Estimated by a model fitted to DFT

## P63/mmc Cd(10-10) on Cm InGa3N4(010) [wurtzite (11-20)]
ML-r2SCAN+rVV10 results
remark: this method failed a lab check: work of separation
interfacial work of separation: 1.27 J/m^2

## diniobium carbide (201) with a lanthanum monoselenide (100) overlayer
ML-r2SCAN+rVV10 results
interfacial work of separation: 1.89 J/m^2

## HoRh(100) with a ruthenium(0001) overlayer
ML-r2SCAN+rVV10 results
interfacial work of separation: 4.35 J/m^2

## titanium disilicide (021) (Cmcm) with a Ti6Ge5(010) overlayer
ML-r2SCAN+rVV10 results
interfacial work of separation: 3.09 J/m^2

## Im-3m Cr(110) on P21/c Pd7Se2(10-1)
ML-r2SCAN+rVV10 results
interfacial work of separation: 3.81 J/m^2

## CuZn(110) on Li-terminated γ-LiAlO2-type lithium aluminate (101)
ML-r2SCAN+rVV10 results
remark: this method failed a lab check: a work of adhesion's change between two substrates
interfacial work of separation: 0.69 J/m^2

## cobalt disulfide (100) with a niobium monoxide (100) overlayer
ML-r2SCAN+rVV10 results
interfacial work of separation: 3.17 J/m^2

## aluminum(001) on ruthenium diboride-type ruthenium diboride (110)
ML-r2SCAN+rVV10 results
remark: this method has passed no lab check, and failed one on pairs that react
interfacial work of separation: 2.94 J/m^2

## lithium(110) on rock salt-type lithium chloride (110)
ML-r2SCAN+rVV10 results
remark: this method failed a lab check: a work of adhesion's change between two substrates
interfacial work of separation: 0.54 J/m^2

## CuAu(101) on rock salt-type hafnium nitride (110)
ML-r2SCAN+rVV10 results
remark: this method has passed no lab check, and failed one on pairs that react
interfacial work of separation: 3.03 J/m^2

## P213 PdGa(111) on P42/nmc Nb4O5(201)
ML-r2SCAN+rVV10 results
interfacial work of separation: 2.01 J/m^2

## potassium(111) with a Co2Al9(101) overlayer
ML-r2SCAN+rVV10 results
interfacial work of separation: 0.94 J/m^2

## cadmium telluride (110) with a lead bromide (101) overlayer
ML-r2SCAN+rVV10 results
interfacial work of separation: 0.42 J/m^2

## zirconium(0001) on TiAl-terminated antiperovskite-type Ti3AlN(001)
ML-r2SCAN+rVV10 results
remark: this method has passed no lab check, and failed one on pairs that react
interfacial work of separation: 3.48 J/m^2

## silver copper sulfide (001) with a Co2MnSi(111) overlayer
ML-r2SCAN+rVV10 results
remark: this method failed a lab check: work of separation
interfacial work of separation: 2.82 J/m^2

## barium magnesium tungstate (100) with a SrHg(110) overlayer
ML-r2SCAN+rVV10 results
remark: this method failed a lab check: work of separation
interfacial work of separation: 1.54 J/m^2

## Pm-3m PdCu3(100) on F-43m YPtSb(110)
ML-r2SCAN+rVV10 results
remark: this method failed a lab check: work of separation
interfacial work of separation: 2.57 J/m^2

## LiC(101) with a tungsten carbide (11-20) overlayer
ML-r2SCAN+rVV10 results
remark: this method failed a lab check: work of separation
interfacial work of separation: 1.76 J/m^2

## TbMg(110) with an YCu5(10-10) overlayer
ML-r2SCAN+rVV10 results
interfacial work of separation: 2.39 J/m^2

## nickel(111) on Al-terminated aluminium diboride-type aluminum diboride (0001)
ML-r2SCAN+rVV10 results
remark: this method has passed no lab check, and failed one on pairs that react
interfacial work of separation: 4.76 J/m^2

## Pa-3 MgTe2(100) on Fm-3m MgS(100)
ML-r2SCAN+rVV10 results
interfacial work of separation: 0.34 J/m^2

## silver gallium sulfide (101) with a tantalum nitride (10-11) (P-6m2) overlayer
ML-r2SCAN+rVV10 results
remark: this method failed a lab check: work of separation
interfacial work of separation: 2.76 J/m^2

## Fm-3m TaN(100) on P63/mmc Tc(10-10)
ML-r2SCAN+rVV10 results
interfacial work of separation: 3.69 J/m^2

## F-43m CdS(110) on I23 Bi12GeO20(110)
ML-r2SCAN+rVV10 results
interfacial work of separation: 0.51 J/m^2